# Predictions of a model fitted to DFT (not calculations)

ML-DFT-r2SCAN gives orthorhombic Ga2Sr3O6 in Cmc21 a theoretical density of 5.00 g/cm^3.